Machine-learning estimates for materials that may not exist

crystal & space group & functional & SOC-induced conduction-band spin splitting [meV] \\
\hline
TlAsS4 & P-1 & ML-r²SCAN + spin-orbit coupling & 0.0 \\
AsON & P1 & ML-r²SCAN + spin-orbit coupling & 1.1 \\
C20H13BrO3 & P-1 & ML-r²SCAN + spin-orbit coupling & 0.0 \\
ScAg$_3$Y$_2$Te$_6$ & C2/m & ML-r²SCAN + spin-orbit coupling & 0.0 \\
CaGe$_2$Br$_6$ & C2/m & ML-r²SCAN + spin-orbit coupling & 0.0 \\
ZrAg$_2$Sr$_2$Se$_5$ & C2/m & ML-r²SCAN + spin-orbit coupling & 0.0 \\
Sb3NbO7 & P-1 & ML-r²SCAN + spin-orbit coupling & 0.0 \\
Au$_4$Mn$_2$Mg$_3$BaO$_{12}$ & P2/m & ML-r²SCAN + spin-orbit coupling & 0.0 \\
Li$_3$RbSiO$_4$ & I4$_1$/a & ML-r²SCAN + spin-orbit coupling & 0.0 \\
Cs$_3$SiS$_3$ & C2/m & ML-r²SCAN + spin-orbit coupling & 0.0 \\
Ba4B6O12S & I-43m & ML-r²SCAN + spin-orbit coupling & 0.0 \\
TaHfLaO$_6$ & P-31c & ML-r²SCAN + spin-orbit coupling & 0.0 \\
C14H10BrIO3S & P-1 & ML-r²SCAN + spin-orbit coupling & 0.0 \\
CoSrC$_4$O$_4$ & I-4 & ML-r²SCAN + spin-orbit coupling & 0.0 \\
RhBiI$_6$ & C2 & ML-r²SCAN + spin-orbit coupling & 19.0 \\
LaKFr$_2$F$_6$ & P2$_1$/c & ML-r²SCAN + spin-orbit coupling & 0.0 \\
LiK$_4$B$_4$PC$_6$N$_{10}$ & P2$_1$ & ML-r²SCAN + spin-orbit coupling & 0.0 \\
HgNa$_2$GeSe$_4$ & I-4 & ML-r²SCAN + spin-orbit coupling & 0.0 \\
Ba3SnBr8 & I4/mmm & ML-r²SCAN + spin-orbit coupling & 0.0 \\
TiHfCa$_2$S$_6$ & P31c & ML-r²SCAN + spin-orbit coupling & 0.1 \\
AgLuS$_2$ & P2$_1$/c & ML-r²SCAN + spin-orbit coupling & 0.0 \\
SiAsS3 & Amm2 & ML-r²SCAN + spin-orbit coupling & 2.7 \\
InB5O8(OLi)2 & C2 & ML-r²SCAN + spin-orbit coupling & 0.0 \\
SnCaRb$_2$Br$_6$ & Fm-3m & ML-r²SCAN + spin-orbit coupling & 0.0 \\
Cs4Li4SiSn7Bi8 & C2 & ML-r²SCAN + spin-orbit coupling & 25.1 \\
CaGeS$_2$ & Pmc2$_1$ & ML-r²SCAN + spin-orbit coupling & 12.7 \\
RbNH2SeO3 & #2 & ML-r²SCAN + spin-orbit coupling & 0.0 \\
Zn$_2$AgCsCl$_6$ & C2/c & ML-r²SCAN + spin-orbit coupling & 0.0 \\
KAuCl4 & C2/c & ML-r²SCAN + spin-orbit coupling & 0.0 \\
ZrK$_2$Sr$_2$S$_5$ & C2/m & ML-r²SCAN + spin-orbit coupling & 0.0 \\
Sn$_{16}$H$_{19}$GdO & P-1 & ML-r²SCAN + spin-orbit coupling & 0.0 \\
Bi$_3$B$_5$O$_{12}$ & P2$_1$ & ML-r²SCAN + spin-orbit coupling & 84.2 \\